Estimates for ideal, clean interfaces

With ML-r²SCAN+rVV10, we obtain for zinc-blende BN(110) deposited on ZnO2H2(001) a work of interfacial separation of 1.34 J/m2.